Estimated by a model fitted to DFT

{"formula": "P21/m Nb2Se3(10-1) on Im-3m V(110)", "xc": "estimated r2SCAN+rVV10", "ideal work of separation (W_sep) [J/m2]": 2.6}
{"formula": "CoSn2(110) on a LuIr2(111) substrate", "xc": "estimated r2SCAN+rVV10", "ideal work of separation (W_sep) [J/m2]": 3.3}
{"formula": "Fe(100) on a Ta(111) substrate", "xc": "estimated r2SCAN+rVV10", "ideal work of separation (W_sep) [J/m2]": 4.64}
{"formula": "Re(0001) in contact with SrMoO4(001)", "xc": "estimated r2SCAN+rVV10", "remark": "this method failed a lab check: a work of adhesion's change between two substrates", "separation work [J/m2]": 0.9}
{"formula": "Mo2GaC(0001) on a CuBSe2(110) substrate", "xc": "estimated r2SCAN+rVV10", "remark": "this method failed a lab check: work of separation", "ideal work of separation (W_sep) [J/m2]": 2.96}
{"formula": "Mg2Sn(111) on a CdTe(111)A substrate", "xc": "estimated r2SCAN+rVV10", "ideal work of separation (W_sep) [J/m2]": 0.93}
{"formula": "MgBe2N2(0001) on a PbTi3O7(001) substrate", "xc": "estimated r2SCAN+rVV10", "ideal work of separation (W_sep) [J/m2]": 1.1}
{"formula": "Nb3S4(11-20) on a HfB2(11-20) substrate", "xc": "estimated r2SCAN+rVV10", "ideal work of separation (W_sep) [J/m2]": 2.04}
{"formula": "HfIr3(110) on a CuS2(100) substrate", "xc": "estimated r2SCAN+rVV10", "ideal work of separation (W_sep) [J/m2]": 3.2}
{"formula": "BaPd(010) on a WP2(010) substrate", "xc": "estimated r2SCAN+rVV10", "ideal work of separation (W_sep) [J/m2]": 1.48}
{"formula": "P6/mmm SrAg5(11-21) on P6/mmm NbAu2(10-11)", "xc": "estimated r2SCAN+rVV10", "ideal work of separation (W_sep) [J/m2]": 2.38}
{"formula": "Ir3Si4(100) on a Ge2ON2(110) substrate", "xc": "estimated r2SCAN+rVV10", "remark": "this method failed a lab check: work of separation", "ideal work of separation (W_sep) [J/m2]": 2.35}
{"formula": "Ca3PN(110) on a Rb2PtCl6(100) substrate", "xc": "estimated r2SCAN+rVV10", "ideal work of separation (W_sep) [J/m2]": 0.99}
{"formula": "Pbcn Mo2C(101) on I-42d CdSnAs2(101)", "xc": "estimated r2SCAN+rVV10", "remark": "this method failed a lab check: work of separation", "ideal work of separation (W_sep) [J/m2]": 2.64}
{"formula": "Mg(10-10) on a HfIr3(100) substrate", "xc": "estimated r2SCAN+rVV10", "ideal work of separation (W_sep) [J/m2]": 4.12}
{"formula": "Zn(10-10) on a Nb3Au(100) substrate", "xc": "estimated r2SCAN+rVV10", "ideal work of separation (W_sep) [J/m2]": 3.2}